ML-r2SCAN predicts that orthorhombic Ti₂Rh₃Pt₃ in #47 has a predicted VBM–CBM gap of 0.0 eV. ML-r2SCAN+rVV10 predicts that glassy Sn₃₀Si₆₄Se₆ (remark: a learned potential made the glass) has a formation energy of 0.2 eV/atom. ML-r2SCAN gives a (101)-oriented triclinic FeTi₂VO₆ surface in #1 (from the bulk band edges) an ionization potential (IP) of 4.1 eV. ML-r2SCAN gives monoclinic CsSr₃Cd₁₀As₉ in #9 an εs of 27.